{"compound": "SrPd9Ga3", "space_group": "No. 12", "method": "ML-r2SCAN", "√⟨v_F²⟩ [×10⁵ m/s]": 5.5}
{"compound": "Sr2Ca10Sc5AlRh9", "space_group": "P2/m", "method": "ML-r2SCAN", "√⟨v_F²⟩ [×10⁵ m/s]": 3.0}
{"compound": "ScMg2In4", "space_group": "No. 65", "method": "ML-r2SCAN", "√⟨v_F²⟩ [×10⁵ m/s]": 7.3}
{"compound": "MgZr8N4", "space_group": "No. 87", "method": "ML-r2SCAN", "√⟨v_F²⟩ [×10⁵ m/s]": 2.7}
{"compound": "Ti2MnCoPt2Hf2", "space_group": "No. 115", "method": "ML-r2SCAN", "√⟨v_F²⟩ [×10⁵ m/s]": 3.4}
{"compound": "V3Te", "space_group": "No. 11", "method": "ML-r2SCAN", "√⟨v_F²⟩ [×10⁵ m/s]": 2.2}
{"compound": "Ba7Ag4Bi2Pd39", "space_group": "C2/m", "method": "ML-r2SCAN", "√⟨v_F²⟩ [×10⁵ m/s]": 2.4}
{"compound": "PtInBi", "space_group": "No. 216", "method": "ML-r2SCAN", "√⟨v_F²⟩ [×10⁵ m/s]": 9}